* SrPtCuMo2 (Pm): ML-r2SCAN imaginary dielectric function ε2 (interband only) at 1 eV 26.6
* GaTi2Ba2 (C2/m, No. 12): ML-r2SCAN real part ε1 of the complex permittivity for 633 nm light 0.4
* Tl(10-11) (P63/mmc) on Er(0001) (P63/mmc): ML-r2SCAN+rVV10 work function difference (Tl minus Er) 0.30 eV
* GaSc2O4 (P21/c, No. 14): ML-r2SCAN with spin–orbit coupling VB spin splitting 0.00 meV
* NbHoO4 (P2/c, No. 13), calculated at 300 K: ML-r2SCAN percentage contribution of four-phonon processes to the scattering of heat-carrying phonons 4.57
* PtTe8 (C2/m, No. 12): ML-r2SCAN second-order elastic constant C66 15.0 GPa
* Zn4Pr9 (I4/m, No. 87): ML-r2SCAN D_calc 6.61 g/cm3
* Ni4MgO5 (Immm, No. 71): ML-r2SCAN+U and HSE06 optical reflectivity at photon energies below Eg 0.132
* Pt2RhLa4 (Pbam, No. 55): ML-r2SCAN imaginary dielectric function ε2 (interband only) at 1.25 eV 26.9
* YbLiSiO4 (Pnma, No. 62): ML-r2SCAN shifted to the HSE06 gap photovoltaic efficiency limit of a 0.5 μm film from direct optical transitions 0.0 %
* RhCo4 (I4/m, No. 87): ML-r2SCAN μ0M 1.777 T
* FeGa4HfPr3Sb (Amm2, No. 38): ML-r2SCAN imaginary dielectric function ε2 (interband only) at 2 eV 20.1